Values estimated by a neural network:

Q: What does ML-r²SCAN+rVV10 give for the palmierite-type Sr3V2O8(0001)/hexagonal CuAlO2(10-10) interface?
A: The shortest distance across is 2.25 Å.

Task: estimate the ML-r²SCAN+rVV10 result for monoclinic Pt2BaSb2 (space group C2/m).
Answer: colour CIELAB (L*) 73.1

Task: estimate the ML-hybrid DFT (HSE06) result for monoclinic PtLiK3O4 (space group C2/c).
Answer: predicted least direct gap 1.73 eV

Task: estimate the ML-r²SCAN+rVV10 with HSE06 band edges result for rock-salt NdS(100) on a monoclinic Cu2SiS3(010) substrate (remark: this method failed a lab check; 4f levels left out).
Answer: hole barrier 1.32 eV